Approximate values from a learned model for materials that may not exist

## LiDyS₂ (#166)
ML-r2SCAN and r2SCAN+rVV10 results
static permittivity: 18

## MnAl₂Te₄ (#82)
ML-r2SCAN, with HSE06's ε∞ results
static permittivity: 9

## TlFeO(CO₃) (#29)
ML-r2SCAN results
static permittivity: 16

## PuSc₂AlO₆ (#11)
ML-r2SCAN+U and HSE06 results
static permittivity: 20

## La₂MgHfO₆ (#148)
ML-r2SCAN results
static permittivity: 36

## Na2Hg2WO5 (R3)
ML-r2SCAN results
static permittivity: 10

## C₅H₅AgO₄ (#4)
ML-r2SCAN results
static permittivity: 4.9

## Bi2TeS2 (R3m)
ML-r2SCAN and r2SCAN+rVV10 results
static permittivity: 66

## BaMg3TiN4 (P-4)
ML-r2SCANh results
static permittivity: 16

## AcAl₃N₄ (#186)
ML-r2SCAN results
static permittivity: 14

## LiMnO₂ (#130)
ML-r2SCAN results
static permittivity: 17

## ZnMnF4 (I41md)
ML-r2SCAN+U and HSE06 results
static permittivity: 8

## NaTaHgTe₅S₅ (#2)
ML-r2SCANh results
static permittivity: 17

## RbInAsTe (#7)
ML-r2SCAN and r2SCAN+rVV10 results
static permittivity: 10

## LaMoN3 (Pna21)
ML-r2SCANh results
static permittivity: 58

## RbGeON (Pca21)
ML-r2SCAN results
static permittivity: 8

## CaZnOTe (#186)
ML-r2SCAN results
static permittivity: 12

## Cu₂MnSn₂O₈ (#31)
ML-r2SCAN+U, with HSE06's ε∞ results
static permittivity: 12

## InAlSe2 (I-42d)
ML-HSEsol results
static permittivity: 20

## LiZr₂Cu₃S₃O₃ (#69)
ML-r2SCAN results
static permittivity: 28

## Ti₂(AsO₄)₃ (#2)
ML-r2SCAN+U and HSE06 results
static permittivity: 14

## Li3Fe3Te4Se2 (Fddd)
ML-r2SCAN+rVV10 and HSE06 results
static permittivity: 13

## H3P7O9 (P-1)
ML-PBE0 results
static permittivity: 4.4

## ZnGe(PO₄)₂ (#12)
ML-r2SCAN results
static permittivity: 11

## BaCuO₂ (#141)
ML-r2SCANh results
static permittivity: 14

## Cu₃(BO₃)₂ (#12)
ML-r2SCAN results
static permittivity: 7

## Cs₂Sn₆O₁₃ (#12)
ML-r2SCAN results
static permittivity: 9

## NbPO₅ (#62)
ML-r2SCAN+U+rVV10 results
static permittivity: 16

## HgZnSe2 (P-4m2)
ML-r2SCAN and r2SCAN+rVV10 results
static permittivity: 16

## BeHgSe2S (C2/m)
ML-r2SCANh results
static permittivity: 13

## K₈Rb₈Cr₇MoO₃₂ (#159)
ML-r2SCAN results
static permittivity: 7

## RbY2CuS4 (Cmcm)
ML-r2SCAN results
static permittivity: 13